Wherever a method is named below, the value is a machine-learned estimate of what it would give, not a calculation or measurement. Some random noise has been added.

Based on ML-HSE06, the binding energy (energy released when two neutral defects form a neutral pair) for the Re_Si substitutional defect with one Ba atom in place of a host Si atom as its nearest neighbour in SiGe (F-43m) is estimated at about 1.07 eV.
In the ML-HSE06 description of the O-on-Mo substitution paired with the Bi-on-Mo substitution at nearest-neighbour distance in monolayer MoTe2, the neutral complex binding energy is about 0.6 eV.
In the case of the vacancy-dopant cluster SSb2V in germanium, the total complex binding energy (summed formation energies of the neutral constituents minus that of the neutral cluster) from ML-HSE06 is 5.11 eV.
Applied to one Fe atom in an interstitial position at the boundary between Si(001) and a film of amorphous La2O3 (remark: an idealized interface; a learned potential made the glass), ML-r2SCAN gives the energy of segregation (dopant at the optimal interface site minus dopant in the semiconductor) as 0.19 eV.
[ML-r2SCAN] The relaxed separation energy per unit area for Au(111) on pseudobrookite-type Ta3N5(011) with P at a dose of 1.2e15 cm^-2 between them (remark: not checked against measurements) is 0.92 J/m2.
For the In(101)/BaF2(111) (fluorite structure) stack with C impurities at 6.1e14 cm⁻² between the layers (remark: not checked against measurements), ML-r2SCAN gives the relaxed separation work as 0.4 J/m².
ML-r2SCAN+rVV10 | NiAl(110) deposited over Mg at a coverage of 0.58 ML on rutile-type MgF2(100) (remark: this method failed a lab check: a work of adhesion's change between two substrates) | relaxed separation work (lower of the values for leaving the impurity on the film or on the substrate) | 0.72 J/m2
At the ML-r2SCAN+rVV10 level, the separation energy per unit area (after relaxation, impurity kept on the side that minimizes the energy) for the Pb(111)/B-ended ZrB2(0001) (aluminium diboride structure) boundary decorated with Mg at a coverage of 1.29 ML (remark: this method has passed no lab check, and failed one on pairs that react) is about 1.9 J/m2.
For the neutral-pair binding energy for the nearest-neighbour configuration of the Y-on-Cd substitution and the Ru interstitial in CdTe (F-43m), the ML-HSE06 value is 2.1 eV.
Going by ML-HSE06, the binding energy (energy released when two neutral defects form a neutral pair) for substitutional S on the O site directly beside the N-on-O substitution in quartz-type GeO2 should be about 0.1 eV.
Checked the ML-r2SCAN best-site segregation energy for Te on the Si sublattice at the interface between amorphous Al0.6Nd0.4O1.5 and Si(001) (remark: an idealized interface; a learned potential made the glass) and got about -0.4 eV.
Estimated work of separation (relaxed, with the impurity staying on whichever surface gives the lower energy) for Pt(001) deposited over 1/4 ML of C on Pd-ended delafossite-type PdCoO2(0001) (remark: this method has passed no lab check, and failed one on pairs that react) (ML-r2SCAN+rVV10): 4.3 J/m².
Using ML-HSE06, we find that the binding energy (cost of moving the two defects far apart, all species neutral) for one Fe atom in place of a host Si atom paired with substitutional Be on the Si site at nearest-neighbour distance in silicon is about 1.1 eV.
Note that the ML-r2SCAN energy of segregation (dopant at the optimal interface site minus dopant in the semiconductor) for an interface between Sr and Ge(111) containing Bi occupying one Ge site (remark: an idealized interface) is -1.5 eV.
[ML-r2SCAN] The interface segregation energy (lowest-energy interface site minus semiconductor bulk site) for the Pd_i defect at the boundary between Ge(001) and a film of Rh (fcc) (remark: an idealized interface) is about -2.1 eV.
At the ML-r2SCAN+rVV10 level, the relaxed adhesion energy (work per area to split the interface, minimized over which surface keeps the impurity) for La(111) deposited over 1.2e15 atoms/cm² of Ti on fluorite-type CaF2(110) (remark: this method failed a lab check: a work of adhesion's change between two substrates) is about 0.9 J/m2.
The ML-r2SCAN prediction for the segregation energy (final minus initial energy as the dopant leaves the semiconductor interior for the best interface site) of one Sc atom in an interstitial position at the SiGe(001) face beneath a layer of Nb5Si3 (relaxed from COD 1528784) (remark: an idealized interface) is about -2.8 eV.
